Compound, Symmetry, System, Method, Remark, Result
non-crystalline tungsten barium silicon lanthanum oxynitride (W0.42Ba0.25Si0.23La0.1O1.49N0.42), -, -, ML-r2SCAN+rVV10, a learned potential made the glass, Young's modulus 56 GPa
Fe4O7, "P-1, #2", -, ML-r2SCAN+U, -, shear modulus G 74 GPa
NiOs3Pd12, "P4/mmm, #123", -, ML-r2SCAN meta-GGA, -, Drude plasma frequency 3.8 eV
amorphous Si10S5Se85, -, -, ML-r2SCAN+D3, a learned potential made the glass, formation energy -0.1 eV atom⁻¹
Ca4GeTe2, "Cc, #9", -, ML-r2SCAN meta-GGA, -, incompressibility 37 GPa
KBaAsS3O13, C2, -, "ML-HSE06, on the structure from r2SCAN+U", -, optical dielectric constant ε∞ calculated with HSE06 2.5
Cd3Cs2I8, "Cm, #8", -, ML-r2SCAN and r2SCAN+rVV10, -, high-frequency relative permittivity 3.6
AlBi2Se(112) slab, "P4/mmm, #123", -, ML-r2SCAN+rVV10, -, E_vac − EF 4.2 eV
BaLaMn2S6, P4/mmm, "neutral S vacancy, S-rich", ML-r2SCAN+U, -, E_f 0.3 eV
MgTe2O5(010) covered by Ti(10-10), -, -, ML-r2SCAN+rVV10 with HSE06 band edges, this method failed a lab check, electron injection barrier 1.4 eV
InxGa1−xAs (x = 0.3125)/Si grown on Ge(001), -, -, ML-HSE06 with spin–orbit coupling, this method failed a lab check, CBO (Si relative to In0.3125Ga0.6875As) -0.4 eV
"crystalline Mn3Nb/Al2O3 interface, with 2 O/nm² at the interface", -, -, ML-r2SCAN meta-GGA, a learned potential made the glass, unrelaxed interfacial separation energy per unit area 2.6 J m-2
scheelite-structured CaWO4(001)/Ca(001) interface, -, -, ML-r2SCAN+rVV10, this method failed a lab check, W_sep 1.1 J m-2
amorphous Ag10Ge75Te15, -, -, ML-r2SCAN meta-GGA, a learned potential made the glass, static dielectric constant 29
R-3c PrAlO3(11-20) on P21 Te2O5(10-1), -, -, ML-r2SCAN+rVV10 with HSE06 band edges, 4f levels left out, VBO (PrAlO3 relative to Te2O5) 0.5 eV
C2CuN2Se2(101) slab, "P-1, #2", -, ML-r2SCAN+rVV10, -, γ_surf 0.2 J m-2
As(0001)/1L PdSe2 contact, -, -, ML-r2SCAN+rVV10, -, unrelaxed separation energy per unit area 0.3 J m-2
Gd3NbO7(1-10) slab, "P-1, #2", from the bulk band edges, ML-HSE06 hybrid DFT, -, ionization potential (IP) 7.1 eV
Ga6O13Sr4(110) slab, "I-43m, #217", -, ML-r2SCAN+U, -, ionization potential (IP) 4.8 eV
As2Ba6O19Re2Zn, "Pca21, #29", "neutral O vacancy, under oxygen-rich conditions", ML-r2SCAN meta-GGA, -, E_f 1.3 eV
LiBr(100)/Zn2SnO4(010) [spinel (110)] interface, -, -, ML-r2SCAN+rVV10, this method failed a lab check, W_sep 1.0 J m-2
Al4BaGeTe8, "C2, #5", -, ML-r2SCAN+rVV10, -, effective mass (holes) 1.3 m_e
Sb2Se3, "Pnma, #62", "substitutional O on the Se site, defect formation energy minimized over growth conditions", ML-r2SCAN+rVV10 with HSE06 band edges, further charges may be stable, midgap formation energy 0.7 eV
BaAg2Se2, Pnma, interstitial H, "an ML model of the study of a defect (r2SCAN, against HSE06's band edges)", further charges may be stable, ΔHf of the defect at EF = E_VBM + Eg/2 in its most favorable growth limit 1.7 eV